ML estimates (not simulated directly).

Compound  Symmetry  Theory  Estimated band gap with SOC [eV]
Zn$_{2}$Cu$_{4}$Sn$_{3}$Pt$_{5}$  P6$_{3}$/mmc  ML-r2SCAN  0.0
Ag1 B2 H9 N2 O2  P3, no. 143  ML-HSE06  4.7
Ga2GeI8  C2/m  ML-HSE06  2.5
SrSc22In3S17  R-3m  ML-r2SCAN+rVV10  0.0
Zn3Co2Cu5Pd4Rh  Amm2  ML-r2SCAN  0.0
TlCrPa$_{2}$O$_{8}$  Cmmm  ML-HSE06  2.8
CsCuTe$_{2}$  I-42d  ML-HSE06  0.3
FeAsS$_{2}$  C2  ML-HSE06  1.4
Cu3PtAl4  P4/mmm  ML-r2SCAN  0.0
Ta4Be9Cr2Ge3  C2  ML-r2SCAN  0.0
Ca$_{2}$YbMnBr$_{7}$NF  Fmm2  ML-r2SCAN  0.1
K$_{2}$La$_{2}$TiV$_{3}$O$_{12}$  R32  ML-r2SCAN  0.1